Machine-learning estimates, not calculations

fcc Ag(111)/cubic C(100) interface / surrogate r²SCAN+rVV10 (remark: this method failed a lab check: work of separation) / work of separation (WoS) 1.6 J m⁻²